Approximate values from a learned model for known or invented materials (not simulated directly).

compound & space group & case & functional & γ_surf [J/m2] \\
\hline
rhombohedral Y2BIr3 & R-3m, #166 & (0001) face & ML-r2SCAN & 1.92 \\
Fe5Ni3 & Cmmm & (131) surface & ML-r2SCAN & 2.34 \\
SnMn6P2H18Cl4 & P21/c & (11-2) surface & ML-r²SCAN+rVV10 & 0.29 \\
MgZnO2 & Fd-3m & (311) surface & ML-r2SCAN & 1.63 \\
tetragonal BiCu4O4 & P4/nmm, #129 & (100) face & ML-PBEsol & 0.54 \\
monoclinic Ti3Mn4Cu6Rh5 & C2/m, #12 & (001) face & ML-r2SCAN & 1.92 \\
tetragonal GaRhTi3 & P4/nmm, #129 & (103) face & ML-r2SCAN & 1.98 \\
tetragonal Fe2CoGa & P4/nmm, #129 & (201) face & ML-r2SCAN & 2.13 \\
hexagonal VNi6Al & P63/mmc, #194 & (20-23) face & ML-r2SCAN & 2.58 \\
orthorhombic PrPd2Cu3 & Imm2, #44 & (010) face & ML-r2SCAN & 1.46 \\
Ce5Ge2N8 & Cmmm & (131) surface & ML-r2SCAN & 1.13 \\
hexagonal RhFe & P-6m2, #187 & (0001) face & ML-r2SCAN & 2.17 \\